Formula & Space group & Functional & Surface energy per unit area [J/m²] \\
\hline
Ce$_{2}$Pr$_{4}$Pb$_{3}$S$_{8}$O$_{4}$ (011) surface & P$\bar{1}$ & ML-r2SCAN & 0.5 \\